Machine-learning estimates, not calculations

Compound	Functional	Separation work [J/m²]
Pb(111) on a TiSb2(101) substrate	ML-estimated r2SCAN+rVV10	1.04